# Values estimated by a neural network for materials that may not exist (not calculations)

We ran ML-HSE06 + SOC on the InGaAs (In fraction 0.4375)/GaP heterojunction, coherently strained to (001)-oriented GaAs and found that its predicted first layer's gap is 0.80 eV. We ran ML-HSE06 + SOC on AlAs0.3125P0.6875/In0.6875Ga0.3125P on In0.9625Ga0.0375P(001) and found that its predicted first layer's gap is 1.49 eV. We ran ML-HSE06 + SOC on the In0.375Al0.375Ga0.25As0.8125P0.1875/In0.4375Al0.125Ga0.4375As heterojunction, coherently strained to (001)-oriented InP and found that its predicted first layer's gap is 1.30 eV. We ran ML-HSE06 + SOC on the MgS/In0.4375Al0.5625As0.4375P0.5625 heterojunction, coherently strained to (001)-oriented AlP and found that its predicted first layer's gap is 4.16 eV. We ran ML-HSE06 + SOC on the In0.1875Al0.6875Ga0.125N/AlGaN (Al fraction 0.0625) heterojunction, coherently strained to (0001)-oriented In0.25Ga0.75N and found that its predicted first layer's gap is 3.41 eV. When GaAs0.75Sb0.25/AlAs0.0625P0.9375 on GaP(110) is calculated with ML-HSE06 + SOC, the predicted first layer's gap is 0.58 eV. When Zn0.75Mg0.25Se/Ge on Si(001) is calculated with ML-HSE06 + SOC, the predicted first layer's gap is 2.19 eV. We ran ML-HSE06 + SOC on the AlGaP (Al fraction 0.8125)/HgSe heterojunction, coherently strained to (001)-oriented In0.375Al0.625As and found that its predicted first layer's gap is 1.39 eV. When AlAs0.75P0.25/Al0.5Ga0.5As on Al0.125Ga0.875P(001) is calculated with ML-HSE06 + SOC, the predicted first layer's gap is 1.69 eV. We ran ML-HSE06 + SOC on the InSb/ZnSeTe (Te fraction 0.625) heterojunction, coherently strained to (001)-oriented ZnTe and found that its predicted first layer's gap is 0.129 eV. When the In0.6875Ga0.3125As0.4375P0.5625/InGaP (In fraction 0.9375) heterojunction, coherently strained to (001)-oriented InP is calculated with ML-HSE06 + SOC, the predicted first layer's gap is 1.00 eV. When the In0.125Al0.8125Ga0.0625N/ZnO heterojunction, coherently strained to (0001)-oriented GaN is calculated with ML-HSE06 + SOC, the predicted first layer's gap is 4.11 eV. When Mg0.375Zn0.625O/GaN on ZnO(10−10) is calculated with ML-HSE06 + SOC, the predicted first layer's gap is 3.39 eV. When the AlGaP (Al fraction 0.125)/GaAsP (P fraction 0.6875) heterojunction, coherently strained to (001)-oriented GaP is calculated with ML-HSE06 + SOC, the predicted first layer's gap is 2.23 eV. When the AlGaSb (Al fraction 0.4375)/Hg0.5625Zn0.4375S0.6875Se0.3125 heterojunction, coherently strained to (001)-oriented InAs is calculated with ML-HSE06 + SOC, the predicted first layer's gap is 1.14 eV. We ran ML-HSE06 + SOC on the AlGaAs (Al fraction 0.6875)/AlAsP (P fraction 0.375) heterojunction, coherently strained to (001)-oriented GaAs and found that its predicted first layer's gap is 1.96 eV. We ran ML-HSE06 + SOC on In0.8125Ga0.1875As/AlAs0.5Sb0.5 on In0.232Ga0.768As(001) and found that its predicted first layer's gap is 0.436 eV. We ran ML-HSE06 + SOC on the In0.875Al0.125P0.625Sb0.375/Al0.5Ga0.5As0.3125Sb0.6875 heterojunction, coherently strained to (110)-oriented AlAs0.25Sb0.75 and found that its predicted first layer's gap is 0.75 eV. When the InGaP (In fraction 0.875)/AlAsSb (Sb fraction 0.9375) heterojunction, coherently strained to (110)-oriented Al0.4375Ga0.5625As0.5625Sb0.4375 is calculated with ML-HSE06 + SOC, the predicted first layer's gap is 1.37 eV. When the InP/InAlAs (In fraction 0.3125) heterojunction, coherently strained to (001)-oriented In0.875Al0.125P is calculated with ML-HSE06 + SOC, the predicted first layer's gap is 1.41 eV. We ran ML-HSE06 + SOC on the InGaSb (In fraction 0.5)/CdMgSe (Cd fraction 0.125) heterojunction, coherently strained to (001)-oriented In0.25Al0.75Sb and found that its predicted first layer's gap is 0.258 eV. We ran ML-HSE06 + SOC on the Si0.71875Ge0.21875Sn0.0625/AlGaAs (Al fraction 0.4375) heterojunction, coherently strained to (001)-oriented InAs0.75P0.25 and found that its predicted first layer's gap is 0.231 eV. We ran ML-HSE06 + SOC on the GaAsSb (Sb fraction 0.75)/CdSTe (Te fraction 0.3125) heterojunction, coherently strained to (001)-oriented GaSb and found that its predicted first layer's gap is 0.369 eV. When the ZnTe/HgCdSe (Hg fraction 0.1875) heterojunction, coherently strained to (001)-oriented InAs0.875P0.125 is calculated with ML-HSE06 + SOC, the predicted first layer's gap is 2.03 eV. When the InGaSb (In fraction 0.1875)/InP heterojunction, coherently strained to (001)-oriented InP is calculated with ML-HSE06 + SOC, the predicted first layer's gap is 0.454 eV. We ran ML-HSE06 + SOC on the InAsP (P fraction 0.625)/GaSb heterojunction, coherently strained to (001)-oriented InSb and found that its predicted first layer's gap is 0.145 eV. We ran ML-HSE06 + SOC on the HgZnSe (Hg fraction 0.3125)/InAsP (P fraction 0.375) heterojunction, coherently strained to (110)-oriented InP and found that its predicted first layer's gap is 1.20 eV. We ran ML-HSE06 + SOC on the InPSb (Sb fraction 0.0625)/InGaAs (In fraction 0.5625) heterojunction, coherently strained to (110)-oriented GaP and found that its predicted first layer's gap is 0.66 eV. When the Al0.125Ga0.875As0.625Sb0.375/In0.125Al0.875As0.8125Sb0.1875 heterojunction, coherently strained to (001)-oriented GaSb is calculated with ML-HSE06 + SOC, the predicted first layer's gap is 0.346 eV. We ran ML-HSE06 + SOC on the SiGe (Ge fraction 0.75)/SnGe (Ge fraction 0.15625) heterojunction, coherently strained to (001)-oriented Si and found that its predicted first layer's gap is 0.63 eV. We ran ML-HSE06 + SOC on the SiGe (Ge fraction 0.1875)/SiGe (Ge fraction 0.25) heterojunction, coherently strained to (110)-oriented Ge and found that its predicted first layer's gap is 0.82 eV. When the MgSSe (Se fraction 0.625)/In0.625Al0.375As0.8125Sb0.1875 heterojunction, coherently strained to (001)-oriented ZnTe is calculated with ML-HSE06 + SOC, the predicted first layer's gap is 3.35 eV.